Calculated results with some random noise added

wurtzite GaN (P63mc), Ga vacancy and one B atom in place of a host Ga atom on neighbouring sites; approximate HSE06 (remark: B_Ga–v_Ga(+2) can rearrange into a lower defect; the host may rearrange around B_Ga–v_Ga(+2); B_Ga–v_Ga can rearrange into a lower defect); transition level above valence band (+2/+1) 0.17 eV
molybdenite (MoS2) (P63/mmc), first-neighbour pair formed by substitutional Cl on the S site and the Ti_Mo substitutional defect; approximate HSE06; thermodynamic 0/-1 level above the valence band -0.16 eV
monoclinic HfO2, S on O's site next to Ti on Hf's site; approximate HSE06; location of ε(+4/+2) above the valence band edge 1.37 eV
low quartz (SiO2), C on O's site next to interstitial Na; approximate HSE06 (remark: C_O–Na_i(+1) is lower with its parts further apart); (+1/0) level measured from the valence band maximum 3.34 eV
β-Si3N4, single Si vacancy paired with a single O interstitial at nearest-neighbour distance; approximate HSE06 (remark: v_Si–O_i(-2) can rearrange into a lower defect; v_Si–O_i can rearrange into a lower defect); ε(-2/-3) above the valence band maximum 3.43 eV
cubic GaAs, complex of a B atom occupying a Ga site and a Ga vacancy; approximate HSE06 (remark: B_Ga–v_Ga can rearrange into a lower defect); 0/-1 charge-state transition energy above the VBM 0.43 eV
bixbyite In2O3, 1NN complex of one Mo atom in place of a host In atom with Ge at a site normally held by In; approximate HSE06; transition level above valence band (+4/+3) 1.13 eV
alpha-Al2O3 (R-3c), C in place of one O atom; approximate HSE06; thermodynamic -1/-2 level above the valence band 5.1 eV
cubic Y2O3, nearest-neighbor pair of calcium substituting for yttrium and calcium in place of one yttrium atom; approximate HSE06 (remark: the host may rearrange around Ca_Y–Ca_Y(+1)); +1/0 level relative to the VBM 0.72 eV
bixbyite Sc2O3, N on O's site next to Si on Sc's site; approximate HSE06; +5/+4 level, VBM-referenced 0.88 eV
monoclinic Ga2O3, Ca_Ga-Cl_O pair; approximate HSE06; E(+2/+1) − E_VBM -0.01 eV
diamond cubic Si (Fd-3m), complex of a Zn atom occupying a Si site and a C atom at an interstitial site; approximate HSE06 (remark: Zn_Si–C_i(+1) can rearrange into a lower defect; Zn_Si–C_i(+1) has rearranged away from the named sites; the host may rearrange around Zn_Si–C_i(+1); Zn_Si–C_i(0) can rearrange into a lower defect; Zn_Si–C_i(0) has rearranged away from the named sites; the host may rearrange around Zn_Si–C_i(0); Zn_Si–C_i can rearrange into a lower defect); thermodynamic +1/0 level above the valence band 0.48 eV
HfZrO4 (Pc), H_i defect in the first coordination shell of the W_Hf substitutional defect, an ordered alloy; approximate HSE06; (+1/0) level measured from the valence band maximum 4.21 eV